Output of a DFT surrogate for real and hypothetical materials (not first-principles results).

* a-Sc0.89Al0.11OxNy (N/(N+O) = 0.36): ML-HSE06 (remark: a learned potential made the glass) estimated gap with tail states 3.56 eV
* amorphous As18Se46S36: ML-r2SCAN+D3 (remark: a learned potential made the glass) estimated E_g excluding tail states 1.82 eV
* a-Si0.72Ti0.2La0.08O1.96: ML-HSE06 (remark: a learned potential made the glass) estimated gap with tail states 4.86 eV
* a-La0.44Si0.4Al0.16O1.7: ML-r²SCAN (remark: a learned potential made the glass) estimated gap with tail states 4.48 eV
* amorphous Sc23Sb10S59Te8: ML-r2SCAN+D3 (remark: a learned potential made the glass) estimated E_g excluding tail states 1.81 eV
* amorphous As12Ge10S78: ML-r2SCAN+D3 (remark: a learned potential made the glass) estimated E_g excluding tail states 2.34 eV
* a-As35Ge23Te42: ML-r2SCAN+D3 (remark: a learned potential made the glass) estimated E_g excluding tail states 1.04 eV
* amorphous La52Sr26Ge22 oxide: ML-HSE06 (remark: a learned potential made the glass) estimated gap with tail states 4.71 eV
* a-Si0.65Al0.25Sc0.1O1.825: ML-r²SCAN (remark: a learned potential made the glass) estimated gap with tail states 4.41 eV
* amorphous Sb58Y31Ta11 oxide: ML-HSE06 (remark: a learned potential made the glass) estimated gap with tail states 4.05 eV
* a-As15Ge35Se50: ML-r2SCAN+D3 (remark: a learned potential made the glass) estimated E_g excluding tail states 1.48 eV
* amorphous Al55Sb45 oxynitride with 28% N: ML-HSE06 (remark: a learned potential made the glass) estimated gap with tail states 3.03 eV